Surrogate-model predictions

Crystal & Space group & System & Theory & Remark & Result \\
\hline
silicon & - & pair made of an interstitial manganese atom and an interstitial vanadium atom & ML-DFT-HSE06 & shallow levels aren't counted & (+/2+) charge transition level above the VBM 0.49 eV \\
β-Ga2O3 & - & interstitial F adjacent to the Mg-on-Ga substitution & ML-estimated HSE06 & shallow levels aren't counted & ε(-1/-2) − E_V 1.87 eV \\
2H-WS2 & P63/mmc & nearest-neighbor pair of a nitrogen interstitial and titanium at a tungsten site & ML-HSE06 & - & defect-pair binding energy for Ti_W(-1) + N_i(0) → Ti_W–N_i(-1) 1.31 eV \\
InGaZnO4 & P2/m & complex of substitutional Ca on the Ga site and Lu substituting for In at nearest-neighbour separation, an ordered alloy & ML-predicted HSE06 & - & binding energy (attraction positive) for Ca_Ga(+1) + Lu_In(0) → Ca_Ga–Lu_In(+1) 0.16 eV \\
diamond-cubic Ge & - & Sb substituting for Ge paired with a N interstitial & estimated HSE06 & - & binding energy (attraction positive) for Sb_Ge(+1) + N_i(0) → Sb_Ge–N_i(+1) 0.21 eV \\
zinc-blende BAs & - & As_B-V_B pair & surrogate HSE06 & - & binding energy (positive if they attract) (As_B(+2) + v_B(-1) → As_B–v_B(+1)) 1.64 eV \\
anatase TiO2 & I41/amd & Ta on the Ti sublattice adjacent to Ca occupying one Ti site & surrogate HSE06 & - & binding energy associated with Ca_Ti(-2) + Ta_Ti(+1) → Ca_Ti–Ta_Ti(-1) 0.15 eV \\
quartz-type GeO2 & - & molybdenum at a germanium site paired with a Co_i interstitial & surrogate HSE06 & shallow levels aren't counted & distance of the +3/+2 level below the conduction band 3.72 eV \\
bixbyite In2O3 & Ia-3 & Ti at an In site beside substitutional B on the In sublattice & ML-estimated HSE06 & - & binding energy with pair and constituents neutral 0.15 eV \\
ZB GaAs & - & Cl at a site normally held by As and Nb at a site normally held by Ga on neighbouring sites & ML-predicted HSE06 & shallow levels aren't counted & energy of the +2/+1 transition below the conduction band bottom 0.44 eV \\
wurtzite BeO & - & interstitial C atom and Li occupying one Be site on neighbouring sites & ML-HSE06 & - & charge-conserving binding energy for Li_Be(-1) + C_i(0) → Li_Be–C_i(-1) 0.61 eV \\
2H-WSe2 & P63/mmc & Li_i defect as a nearest neighbour of the W vacancy & ML-predicted HSE06 & - & equilibrium binding energy at mid-gap 0.98 eV \\
θ-Al2O3 & - & sodium atom at an interstitial site beside carbon substituting for aluminum & ML-HSE06 & - & complex binding energy, C_Al(-2) + Na_i(0) → C_Al–Na_i(-2) 2.95 eV \\
monoclinic ZrO2 & - & Nb_Zr substitutional defect next to the Ti-on-Zr substitution & surrogate HSE06 & - & complex binding energy with E_F at the conduction band's bottom -0.26 eV \\
orthorhombic Si2N2O & - & nearest-neighbor pair of W substituting for Si and an As atom occupying a Si site & estimated HSE06 & shallow levels aren't counted & +3/+2 level below the conduction band minimum 5.29 eV \\
3C-SiC & F-43m & single Al atom replacing C immediately neighbouring Sc on the C sublattice & ML-predicted HSE06 & shallow levels aren't counted & position of the 0/-1 level above the VBM 1.87 eV \\
wurtzite ZnO & - & nearest-neighbor pair of interstitial H and interstitial Fe & ML-estimated HSE06 & - & pair binding energy at total charge +1 0.25 eV \\
A-La2O3 & - & nearest-neighbour configuration of O at an interstitial site and one Cl atom in an interstitial position & ML-predicted HSE06 & - & binding energy (positive if they attract) (Cl_i(+1) + O_i(+2) → Cl_i–O_i(+3)) 0.13 eV \\
AlAs & F-43m & Ge migration by the interstitial mechanism, zinc-blende, charge +2 & ML-HSE06 & - & migration barrier 1.54 eV \\
bulk 2H-MoS2 & - & interstitial W atom in the +4 charge state & surrogate r2SCAN & - & activation energy for migration 1.48 eV \\
baddeleyite-type HfO2 & - & Br on O's site next to Ta on Hf's site & ML-estimated HSE06 & - & complex binding energy with E_F at mid-gap -0.17 eV \\
alpha-quartz SiO2 & - & B_Si-Sc_Si pair & ML-HSE06 & - & stabilization energy of the pair in B_Si(0) + Sc_Si(0) → B_Si–Sc_Si(0) 1.49 eV \\
wurtzite AlN & - & boron on the aluminum site next to antimony replacing an aluminum atom & ML-estimated HSE06 & - & E_B (neutral) 0.71 eV \\
ZnS & F-43m & substitutional Sn on the Zn sublattice diffusing with a Zn vacancy carrying total charge 0, zinc-blende & ML-predicted r2SCAN & - & migration barrier 1.61 eV \\
SiGe, ordered as zinc blende (the real alloy is random) & - & B at a site normally held by Ge with N occupying one Ge site as its nearest neighbour & estimated HSE06 & shallow levels aren't counted & -1/-2 level relative to the VBM 1.04 eV \\
rhombohedral LaAlO3 & - & In-on-Al substitution immediately neighbouring a vacant O site & ML-HSE06 & - & binding energy (positive if they attract) (In_Al(0) + v_O(0) → In_Al–v_O(0)) 1.01 eV \\
HfSiO4 & I41/amd & Sn_Hf-V_Si complex & ML-HSE06 & shallow levels aren't counted & thermodynamic +1/0 level above the valence band 0.59 eV \\
beta-Si3N4 & P63/m & nearest-neighbour pair of Zn at a site normally held by Si and a single In atom replacing Si & estimated HSE06 & - & reaction energy gain for In_Si(+1) + Zn_Si(0) → In_Si–Zn_Si(+1) 0.55 eV \\
zinc-blende InP & F-43m & substitutional F on the P sublattice paired with Ga at a P site & surrogate HSE06 & - & binding energy (positive if they attract) (Fermi level at the conduction band's bottom) 0.73 eV \\
wurtzite GaN & - & complex of Co at an interstitial site and a single Sc atom replacing Ga at nearest-neighbour separation & estimated HSE06 & - & energy lowering upon pairing, Sc_Ga(0) + Co_i(+3) → Sc_Ga–Co_i(+3) 0.22 eV \\
rhombohedral LiTaO3 & - & +3 state of the Sb interstitial & ML-r2SCAN & - & rate-limiting migration barrier 1.97 eV \\
C & Fd-3m & Bi on C's site next to Sc on C's site & surrogate HSE06 & - & binding energy for Bi_C(+1) + Sc_C(-1) → Bi_C–Sc_C(0) 2.28 eV \\